Machine-learning estimates for real and hypothetical materials

SrSi2Ge6B3O8 in P-3m1 by ML-DFT-r2SCAN → bulk modulus K 88 GPa
Pt3Os/a-HfO2 by ML-DFT-r2SCAN (remark: a learned potential made the glass) → ideal work of separation with unrelaxed surfaces 1.60 J m-2
Li4ScF7 in F-43m by ML-DFT-r2SCAN → electron band mass 14.4 m_e
Ge24B21Te20Se35 glass by ML-DFT-r2SCAN (remark: a learned potential made the glass) → ε(0) 13.2